| compound | functional | remark | mean cationic coordination number ⟨CN⟩ |
|---|---|---|---|
| a-(B₂O₃)₀.₃₂₂(SiO₂)₀.₆₃(K₂O)₀.₀₄₈ | ML-r²SCAN+rVV10 | a learned potential made the glass | 3.80 |
| a-(HfO₂)₀.₆₀₈(Ta₂O₅)₀.₁₀₅(SiO₂)₀.₁₆₆(TiO₂)₀.₁₂₂ | ML-r²SCAN+rVV10 | a learned potential made the glass | 5.77 |
| a-(SnO₂)₀.₉₄₇(La₂O₃)₀.₀₅₃ | ML-r²SCAN+rVV10 | a learned potential made the glass | 6.00 |
| amorphous Cs40Al40Y20 oxide | ML-r²SCAN+rVV10 | a learned potential made the glass | 5.39 |
| a-(HfO₂)₀.₉₀₇(Nb₂O₅)₀.₀₉₃ | ML-r²SCAN+rVV10 | a learned potential made the glass | 6.38 |
| a-Al₀.₆₈Hf₀.₂₈Si₀.₀₄O₀.₈₃N₀.₅₅₃ | ML-r²SCAN+rVV10 | a learned potential made the glass | 4.72 |
| a-Al₀.₇₂Zr₀.₂₈O₁.₄₀₆N₀.₁₅₆ | ML-r²SCAN+rVV10 | a learned potential made the glass | 5.00 |
| a-(Bi₂O₃)₀.₆₅₃(MgO)₀.₃₄₇ | ML-r²SCAN+rVV10 | a learned potential made the glass | 4.78 |
| a-(Al₂O₃)₀.₄₂₉(ZrO₂)₀.₂₈₆(SrO)₀.₂₈₆ | ML-r²SCAN+rVV10 | a learned potential made the glass | 5.23 |
| a-(SnO₂)₀.₅(GeO₂)₀.₃₅(WO₃)₀.₁₅ | ML-r²SCAN+rVV10 | a learned potential made the glass | 5.17 |
| amorphous Si46P26K22Li6 oxide | ML-r²SCAN+rVV10 | a learned potential made the glass | 4.67 |
| a-(SiO₂)₀.₈₉₅(Na₂O)₀.₀₅₅(B₂O₃)₀.₀₅ | ML-r²SCAN+rVV10 | a learned potential made the glass | 4.02 |
| a-(SnO₂)₀.₅₂(SiO₂)₀.₄₈ | ML-r²SCAN+rVV10 | a learned potential made the glass | 4.81 |
| a-(In₂O₃)₀.₄₁₈(WO₃)₀.₃₆₉(HfO₂)₀.₂₁₃ | ML-r²SCAN+rVV10 | a learned potential made the glass | 5.68 |
| amorphous Se55Zn34Ga11 oxide | ML-r²SCAN+rVV10 | a learned potential made the glass | 4.22 |
| amorphous Si70Nb30 oxynitride with 35% N | ML-r²SCAN+rVV10 | a learned potential made the glass | 4.36 |